Machine-learning estimates, not calculations

Calculations on substitutional B on the Ge site next to Se on the Ge sublattice in germanium with ML-HSE06 yield a binding energy for B_Ge(-1) + Se_Ge(+2) → B_Ge–Se_Ge(+1) of 0.41 eV.
With surrogate HSE06, we obtain for a complex of the Fe interstitial and Sb occupying one C site at nearest-neighbour separation in 4H-SiC [P63mc] a pair binding energy (Sb_C(+1) + Fe_i(+1) → Sb_C–Fe_i(+2)) of -0.34 eV.
With estimated HSE06, we obtain for the 1NN complex of Ti occupying one Al site with a single Ba atom replacing Al in 2H-AlN a binding energy (positive if they attract) (Ba_Al(0) + Ti_Al(+1) → Ba_Al–Ti_Al(+1)) of 0.52 eV.
With ML-estimated HSE06, we obtain for La on the Zn site paired with interstitial N in wurtzite ZnO a Fermi-level-dependent binding energy at mid-gap of 0.43 eV.
Calculations on a Si vacancy beside Cd in place of one Si atom in β-Si3N4 with ML-estimated HSE06 yield a binding energy (positive if they attract) (Cd_Si(-2) + v_Si(-2) → Cd_Si–v_Si(-4)) of -0.98 eV.
Calculations on Ca on Hf's site next to Li on Hf's site in monoclinic HfO2 [P21/c] with ML-estimated HSE06 yield a binding energy (positive if they attract) (Ca_Hf(-2) + Li_Hf(-3) → Ca_Hf–Li_Hf(-5)) of -1.05 eV.
With ML-estimated HSE06, we obtain for Se on O's site next to interstitial H in cubic Sc2O3 [Ia-3] a neutral complex dissociation energy of 0.45 eV.
Calculations on the first-neighbour pair formed by C substituting for In and the Be_i defect in zinc-blende InP [F-43m] with ML-HSE06 (remark: shallow levels aren't counted) yield a (+3/+1) level measured from the valence band maximum of 0.26 eV.
With ML-estimated HSE06, we obtain for an interstitial C atom as a nearest neighbour of P occupying one N site in wurtzite GaN (remark: shallow levels aren't counted) a thermodynamic 0/-1 level above the valence band of 3.02 eV.
Calculations on the Zr_Hf-Li_i pair in HfZrO4 [Pc] (an ordered alloy) with ML-HSE06 yield a binding energy (positive if they attract) (Zr_Hf(0) + Li_i(-1) → Zr_Hf–Li_i(-1)) of 0.47 eV.
With surrogate r2SCAN, we obtain for Br(i) in the +3 charge state in silicon a migration barrier of 1.89 eV.
Calculations on the nearest-neighbour configuration of Ba on the Mo sublattice and Ga substituting for Mo in 2H-MoS2 with ML-predicted HSE06 (remark: shallow levels aren't counted) yield a ε(-1/-2) referenced to the valence band edge of 0.76 eV.
With surrogate HSE, we obtain for vanadium in an interstitial position paired with an Al-on-Zn substitution in zincblende ZnS (remark: shallow levels aren't counted) a (0/+) defect level above the top of the valence band of 2.67 eV.
Calculations on a complex of Lu at a Ga site and Na replacing a Ga atom in beta-Ga2O3 [C2/m] with ML-predicted HSE06 (remark: shallow levels aren't counted) yield a transition level above valence band (0/-1) of 1.26 eV.
Calculations on the W_Ti-Zn_Ti pair in anatase TiO2 [I41/amd] with estimated HSE06 yield a binding energy (positive if they attract) (W_Ti(+2) + Zn_Ti(0) → W_Ti–Zn_Ti(+2)) of 0.27 eV.
Calculations on the Fe_i-Na_i pair in bulk hexagonal BN with estimated HSE06 (remark: shallow levels aren't counted) yield an energy of the +2/+1 transition below the conduction band bottom of 3.39 eV.